Properties predicted by machine learning for real and hypothetical materials (not calculations)

[ML-r²SCAN+rVV10] CaCd2P2(0001)/Na3P(0001) interface (remark: this method failed a lab check): work of separation = 0.83 J/m²
[ML-r²SCAN+rVV10] R-3c Al2O3(0001) on C2/c Ba2ZnO3(001) (remark: this method failed a lab check): work of separation = 2.06 J/m²
[ML-r²SCAN+rVV10] Pm-3m CoAl(110) on F-43m GaSb(100) (remark: this method failed a lab check): work of separation = 2.13 J/m²
[ML-r²SCAN+rVV10] cubic PbTiO3(100)/Ba2SnO4(001) interface (remark: this method failed a lab check): work of separation = 2.51 J/m²
[ML-r²SCAN+rVV10] BAs(110)/MgF2(110) interface (remark: this method failed a lab check): work of separation = 0.41 J/m²
[ML-r²SCAN+rVV10] cubic SrZrO3(110)/cubic CdSe(110) interface (remark: this method failed a lab check): work of separation = 1.00 J/m²
[ML-r²SCAN+rVV10] tetragonal YSi2(001)/Cu2GeS3(010) interface (remark: this method failed a lab check): work of separation = 1.23 J/m²
[ML-r²SCAN+rVV10] P42/mnm IrO2(110) on I-42d CuAlS2(110) (remark: this method failed a lab check): work of separation = 1.69 J/m²
[ML-r²SCAN+rVV10] Ca(111)/Mn2Au(001) interface, fit 4 (remark: this method failed a lab check): work of separation = 2.55 J/m²
[ML-r²SCAN+rVV10] V3Ge(100)/BaZnOS(110) interface, fit 2 (remark: this method failed a lab check): work of separation = 2.54 J/m²
[ML-r²SCAN+rVV10] BaTe3(001)/WSe2(0001) interface (remark: this method failed a lab check): work of separation = 0.19 J/m²
[ML-r²SCAN+rVV10] P-3m1 Ta2C(0001) on F-43m Li2AgSb(110) (remark: this method failed a lab check): work of separation = 2.59 J/m²